Surrogate-model predictions

{"formula": "baddeleyite-type hafnium oxide", "case": "Sc–Si complex (ScHf–SiHf)", "xc": "ML-estimated HSE06", "complex binding energy for neutral defects (energy released on pairing) [eV]": 0.68}
{"formula": "alpha-alumina", "case": "Fe–Co complex (Fe_Al–Co_i)", "xc": "ML-predicted HSE06", "complex binding energy for Fe_Al^{0} + Co_i^{+2} ⇌ (Fe_Al–Co_i)^{+2} (energy released on pairing) [eV]": 0.33}
{"formula": "zinc-blende indium phosphide", "case": "Ag–Na complex (Ag_In–Na_i)", "xc": "ML-estimated HSE06", "complex binding energy for Ag_In^{-1} + Na_i^{+1} ⇌ (Ag_In–Na_i)^{0} (energy released on pairing) [eV]": 0.52}
{"formula": "β-silicon nitride", "case": "Ga–Be complex (Ga_Si–Be_i)", "xc": "ML-predicted HSE06", "complex binding energy for E_F at the VBM (energy released on pairing) [eV]": 1.2}
{"formula": "monoclinic zirconia", "sg": "P21/c", "case": "La–Ni complex (La_Zr–Ni_i)", "xc": "ML-HSE06", "complex binding energy for La_Zr^{-1} + Ni_i^{+1} ⇌ (La_Zr–Ni_i)^{0} (energy released on pairing) [eV]": 0.47}
{"formula": "silicon-I", "case": "F–H complex (F_i–H_i)", "xc": "ML-HSE06", "complex binding energy for neutral defects (energy released on pairing) [eV]": 2.07}
{"formula": "diamond-cubic Ge", "sg": "Fd-3m", "case": "La on Ge's site next to interstitial vanadium (V, which isn't a vacancy)", "xc": "ML-predicted HSE06", "complex binding energy for neutral defects (energy released on pairing) [eV]": 1.26}
{"formula": "wurtzite zinc oxide", "sg": "P63mc", "case": "Fe–Mg complex (FeZn–MgZn)", "xc": "surrogate HSE06", "complex binding energy for Fe_Zn^{0} + Mg_Zn^{0} ⇌ (Fe_Zn–Mg_Zn)^{0} (energy released on pairing) [eV]": 0.02}
{"formula": "hexagonal lanthanum oxide", "case": "Hf–Mn complex (Hf_La–Mn_i)", "xc": "estimated HSE06", "complex binding energy for E_F at the CBM (energy released on pairing) [eV]": 0.67}
{"formula": "Cu2O", "sg": "Pn-3m", "case": "Na on Cu's site next to Zr on Cu's site", "xc": "estimated HSE06", "complex binding energy for Na_Cu^{0} + Zr_Cu^{-1} ⇌ (Na_Cu–Zr_Cu)^{-1} (energy released on pairing) [eV]": 0.09}
{"formula": "diamond (carbon)", "case": "B–O complex (B_C–O_i)", "xc": "estimated HSE06", "complex binding energy for neutral defects (energy released on pairing) [eV]": 1.43}
{"formula": "h-BN", "sg": "P63/mmc", "case": "F on N's site next to Ga on N's site", "xc": "surrogate HSE06", "complex binding energy for F_N^{0} + Ga_N^{0} ⇌ (F_N–Ga_N)^{0} (energy released on pairing) [eV]": 2.57}
{"formula": "tetragonal strontium titanate", "case": "Ta–vacancy complex (TaSr–VSr)", "xc": "surrogate HSE06", "complex binding energy for Ta_Sr^{+3} + V_Sr^{-2} ⇌ (Ta_Sr–V_Sr)^{+1} (energy released on pairing) [eV]": 0.39}
{"formula": "rutile SnO2", "sg": "P42/mnm", "case": "Mg on Sn's site next to interstitial Cr", "xc": "ML-HSE06", "complex binding energy for neutral defects (energy released on pairing) [eV]": 5.66}
{"formula": "bixbyite indium oxide", "sg": "Ia-3", "case": "Mg–Ta complex (MgIn–TaIn)", "xc": "ML-estimated HSE06", "complex binding energy for Mg_In^{0} + Ta_In^{+2} ⇌ (Mg_In–Ta_In)^{+2} (energy released on pairing) [eV]": 0.28}
{"formula": "hexagonal gallium nitride", "case": "P–W complex (PGa–WGa)", "xc": "surrogate HSE06", "complex binding energy for P_Ga^{0} + W_Ga^{0} ⇌ (P_Ga–W_Ga)^{0} (energy released on pairing) [eV]": 0.82}
{"formula": "4H-SiC", "sg": "P63mc", "case": "Mg on Si's site next to Si on C's site", "xc": "surrogate HSE06", "complex binding energy for Mg_Si^{+1} + Si_C^{+1} + h⁺ ⇌ (Mg_Si–Si_C)^{+3} (energy released on pairing) [eV]": 2.82}
{"formula": "tungstenite (tungsten disulfide)", "sg": "P63/mmc", "case": "Hf–Hf complex (HfW–HfW)", "xc": "estimated HSE06", "complex binding energy for E_F at the CBM (energy released on pairing) [eV]": -1.68}
{"formula": "β-gallium oxide", "sg": "C2/m", "case": "Mo–Mo complex (MoGa–MoGa)", "xc": "ML-HSE06", "complex binding energy for neutral defects (energy released on pairing) [eV]": 0.19}
{"formula": "zinc-blende SiGe", "sg": "F-43m", "case": "Al on Si's site next to Sb on Ge's site, an ordered alloy", "xc": "ML-estimated HSE06", "complex binding energy for neutral defects (energy released on pairing) [eV]": 1.6}
{"formula": "rhombohedral lanthanum aluminate", "case": "Zn–Cu complex (Zn_La–Cu_i)", "xc": "estimated HSE06", "complex binding energy for E_F at the CBM (energy released on pairing) [eV]": 1.04}
{"formula": "cubic boron arsenide", "case": "In–Si complex (InB–SiB)", "xc": "ML-estimated HSE06", "complex binding energy for In_B^{0} + Si_B^{+1} ⇌ (In_B–Si_B)^{+1} (energy released on pairing) [eV]": -0.1}
{"formula": "rock-salt magnesium oxide", "case": "Sc–Zr complex (ScMg–ZrMg)", "xc": "estimated HSE06", "complex binding energy for Sc_Mg^{+1} + Zr_Mg^{0} ⇌ (Sc_Mg–Zr_Mg)^{+1} (energy released on pairing) [eV]": 0.3}
{"formula": "zinc-blende gallium arsenide", "sg": "F-43m", "case": "S–Li complex (S_As–Li_i)", "xc": "surrogate HSE06", "complex binding energy for S_As^{+1} + Li_i^{+1} ⇌ (S_As–Li_i)^{+2} (energy released on pairing) [eV]": -0.44}